Machine-learning estimates, not calculations

{"formula": "Si2N2O", "sg": "Cmc21", "case": "Cu on interstitial sites [-1], orthorhombic", "xc": "estimated r2SCAN", "migration barrier [eV]": 0.41}
{"formula": "ZnS", "case": "Zn-site Y with an adjacent Zn vacancy, q = -1, zinc-blende", "xc": "estimated r2SCAN", "rate-limiting migration barrier [eV]": 1.67}
{"formula": "CaF2", "case": "vacancy-mediated S_F (V_F partner), q = -2, fluorite-type", "xc": "surrogate r2SCAN", "migration energy [eV]": 2.98}
{"formula": "zinc-blende GaAs", "case": "Si(i) in charge state +1", "xc": "ML-estimated r2SCAN", "migration barrier [eV]": 0.82}